Rough figures, taken from calculations and perturbed at random

Task: estimate the approximate HSE06 result for the nearest-neighbour pair of Sc at a site normally held by Hf and an empty O lattice site in monoclinic HfO2.
Answer: E(+1/0) − E_VBM 4.08 eV